These notes report only estimates from a machine-learned model of what the named methods would give, not calculations or measurements. Some random noise has been added.

In the case of the Mo_Si substitutional defect and a substitutional Y atom side by side in silicon, the neutral binding energy (referenced to the two isolated neutral defects, positive if pairing is favoured) from ML-HSE06 is about 2.85 eV.
For a complex of one vacancy and one Bi and one Be on adjoining lattice sites in Si (remark: all defects neutral), the ML-HSE06 cumulative binding energy is 3.39 eV.
The ML-HSE06 result for the incremental interstitial binding energy of germanium containing one O atom in an interstitial position attached to the SeV cluster (remark: all defects neutral) is 1.7 eV.
ML-HSE06 puts the binding energy (separated minus paired, all defects neutral) for Cd substituting for Si in the first coordination shell of Nb at a site normally held by Si in silicon at 1.61 eV.
